# Machine-learning estimates for possibly hypothetical materials (not calculations)

ML-DFT-HSE06 predicts that monoclinic Ti4La2O11(010) (C2/m, #12) (from the bulk band edges) has an ionization potential of 7.16 eV.